Surrogate-model predictions (not first-principles results)

We ran ML-r2SCAN meta-GGA on monoclinic Na4TePtF14 [#12] and found that its mean electron mass is 7.5 electron masses.

We ran ML-r2SCAN meta-GGA on monoclinic mercury titanate [#15] and found that its mean electron mass is 1.09 electron masses.

When tetragonal K2NaN3O9 [#82] is calculated with ML-r2SCAN meta-GGA, the mean electron mass is 5.6 electron masses.

When monoclinic ZnB6N6 [#8] is calculated with ML-r2SCAN meta-GGA, the mean electron mass is 0.56 electron masses.

We ran ML-r2SCAN+U on monoclinic Ce2MnZn4SbW2O16 [#12] and found that its mean electron mass is 6.3 electron masses.

When tetragonal K3CrI4 [#121] is calculated with ML-r2SCAN+rVV10, the mean electron mass is 4.7 electron masses.

When MoO3Cl [P1] is calculated with ML-r2SCAN+rVV10, the mean electron mass is 1.25 electron masses.

When triclinic Ca3YbSr4O14 [#2] is calculated with ML-r2SCAN meta-GGA, the mean electron mass is 38 electron masses.

We ran ML-r2SCAN meta-GGA on PbLa6O4(PO4)4 [P-1] and found that its mean electron mass is 6.5 electron masses.

When C7H13YO2 [P21] is calculated with ML-r2SCAN+rVV10, the mean electron mass is 4.3 electron masses.

We ran ML-r2SCAN+rVV10 on orthorhombic Ca5Ti2As6 [#55] and found that its mean electron mass is 0.93 electron masses.

We ran ML-r2SCAN meta-GGA on orthorhombic BeInPO4 [#33] and found that its mean electron mass is 0.81 electron masses.

We ran ML-r2SCAN+U on monoclinic ordered Al0.5In0.5F3 [#7] and found that its mean electron mass is 0.59 electron masses.

When tetragonal Ba3MgO5 [#130] is calculated with ML-r2SCAN+U, the mean electron mass is 1.45 electron masses.

We ran ML-r2SCAN+U on orthorhombic Ta3In3GaFe5O21 [#63] and found that its mean electron mass is 5.1 electron masses.

When TlMgGaF6 [Imma] is calculated with ML-r2SCAN meta-GGA, the mean electron mass is 1.18 electron masses.